Machine-learning estimates, not calculations

| Formula | Functional | Remark | Work of separation [J/m²] |
|---|---|---|---|
| cubic rhodium(100)/orthorhombic sodium magnesium fluoride (010) interface | ML-predicted r²SCAN+rVV10 | this method failed a lab check: work of separation | 0.78 |
| tetragonal hafnium oxide (101)/hexagonal CaAgP(10-10) interface | ML-predicted r²SCAN+rVV10 | - | 1.15 |
| cubic aluminum(100)/orthorhombic silicon diselenide (100) interface | ML-predicted r²SCAN+rVV10 | this method failed a lab check: work of separation | 0.22 |
| Pt(001) on B-ended ReB2(0001) (rhenium diboride structure) | ML-predicted r²SCAN+rVV10 | this method has passed no lab check, and failed one on pairs that react | 3.56 |
| monoclinic CuAl(001)/tetragonal thorium tetrachloride (001) interface | ML-predicted r²SCAN+rVV10 | this method failed a lab check: work of separation | 0.63 |
| hexagonal molybdenum monocarbide (10-10)/trigonal magnesium chloride (0001) interface | ML-predicted r²SCAN+rVV10 | this method failed a lab check: work of separation | 0.36 |
| yttrium(0001) deposited on PdCoO2(01−12) | ML-predicted r²SCAN+rVV10 | this method has passed no lab check, and failed one on pairs that react | 3.94 |
| Al3Sc(111) deposited on vanadium disilicide (0001) | ML-predicted r²SCAN+rVV10 | this method has passed no lab check, and failed one on pairs that react | 2.85 |
| rhombohedral Ba3P2O8(0001)/rhombohedral bismuth telluride (0001) interface | ML-predicted r²SCAN+rVV10 | - | 0.24 |
| monoclinic Pd5B2(100)/monoclinic Lu2WO6(101) interface | ML-predicted r²SCAN+rVV10 | this method failed a lab check: work of separation | 1.42 |
| monoclinic scandium niobate (010)/cubic carbon(110) interface | ML-predicted r²SCAN+rVV10 | - | 0.92 |
| Fm-3m Au(111) on P6/mmm YGa2(10-11) | ML-predicted r²SCAN+rVV10 | - | 2.53 |
| cubic TaIr3(110)/hexagonal molybdenum disulfide (0001) interface | ML-predicted r²SCAN+rVV10 | this method failed a lab check: work of separation | 2.04 |
| hexagonal Ti2AlN(0001)/cubic cesium hexachloroplumbate(IV) (110) interface | ML-predicted r²SCAN+rVV10 | this method failed a lab check: work of separation | 2.74 |
| cubic LiZn(110)/monoclinic indium tantalate (110) interface | ML-predicted r²SCAN+rVV10 | this method failed a lab check: work of separation | 2.12 |
| cubic V3Sn(100)/hexagonal cadmium sulfide (11-20) interface | ML-predicted r²SCAN+rVV10 | this method failed a lab check: work of separation | 1.87 |
| P-3m1 Sm2O2S(01-11) on P42/mmc PtS(110) | ML-predicted r²SCAN+rVV10 | - | 1.08 |
| monoclinic lanthanum disilicate (011)/hexagonal gallium nitride (11-20) interface | ML-predicted r²SCAN+rVV10 | - | 1.23 |
| orthorhombic Zr2Se(110)/tetragonal copper indium diselenide (110) interface | ML-predicted r²SCAN+rVV10 | this method failed a lab check: work of separation | 2.22 |
| silver(111) deposited on tin monoxide (001) | ML-predicted r²SCAN+rVV10 | this method failed a lab check: a work of adhesion's change between two substrates | 0.89 |
| orthorhombic CaAg(001)/orthorhombic hafnium monosilicide (001) interface | ML-predicted r²SCAN+rVV10 | - | 1.82 |
| cubic sodium telluride (110)/trigonal germanium dioxide (10-11) interface | ML-predicted r²SCAN+rVV10 | - | 1.31 |
| hexagonal palladium monotelluride (10-10)/orthorhombic Sr3SiO(100) interface | ML-predicted r²SCAN+rVV10 | this method failed a lab check: work of separation | 1.41 |
| lithium(110) deposited on niobium disilicide (0001) | ML-predicted r²SCAN+rVV10 | this method has passed no lab check, and failed one on pairs that react | 2.04 |